ML estimates for real and hypothetical materials:

formula, space group, system, functional, remark, result
LaBiO2, P-1, "neutral O vacancy, O-rich", ML-r2SCAN, -, energy of formation 4.24 eV
glassy Sb35Ge11Se54, -, -, ML-r2SCAN, a learned potential made the glass, dielectric constant κ (static) 22.9
monoclinic PbRbPO4, "P21/m, monoclinic", -, ML-r2SCAN, -, bulk modulus K 24.9 GPa
(110)-oriented cubic CuY surface, "Pm-3m, cubic", -, ML-r2SCAN, -, E_surf 1.18 J m⁻²
orthorhombic Pd8TaTi4Zr, "Amm2, orthorhombic", "neutral v(Pd), Pd-rich conditions", ML-r2SCAN, -, energy of formation 2.17 eV
"TiRu on Si(111), with segregated Ga", -, -, ML-r²SCAN with HSE06 band edges, this method failed a lab check, Schottky barrier Φn 0.50 eV
(110)-oriented orthorhombic In4Ba5Te4S7 surface, "Imm2, orthorhombic", from the bulk band edges, ML-r²SCAN+rVV10, -, IP 5.26 eV
a-ErScO3/Ge gate stack, -, -, ML-r²SCAN with hybrid band edges, a learned potential made the glass; this method failed a lab check; 4f levels left out, barrier height for electrons going from the semiconductor to the insulator 2.72 eV
SrZrTiB6, P6mm, -, ML-r2SCAN, -, shear elastic modulus 178 GPa
monoclinic Ba2ZnO3(001) covered by hexagonal Cr2AlC(0001), -, -, ML-r²SCAN+rVV10 with HSE06 band edges, this method failed a lab check, Schottky barrier Φn 1.20 eV
trigonal Ag13Al7Mg7, "P3m1, trigonal", "Mg/Ag site exchange, charge: 0", ML-r2SCAN, -, close anti-site pair energy 0.14 eV
CsLiSe, C2/m, "neutral Se vacancy, Se-rich", ML-r2SCAN, -, energy of formation 4.70 eV
β-MoTe2(001)/orthorhombic AlTaO4(010) stack, -, -, ML-r²SCAN+rVV10, this method failed a lab check, W_sep 0.43 J m⁻²
(11-21)-oriented hexagonal TlPdPr surface, "P-62m, hexagonal", -, ML-r2SCAN, -, DFT-r2SCAN COOH adsorption energy -1.82 eV
B1 KI(100) with a rhombohedral KTbS2(0001) overlayer, -, -, ML-r²SCAN+rVV10 with HSE06 band edges, 4f levels left out, barrier height for holes going from the film to the substrate 1.59 eV
monoclinic GaGe4Se6, "Cc, monoclinic", -, ML-r²SCAN+rVV10, -, estimated energy band gap 0.00 eV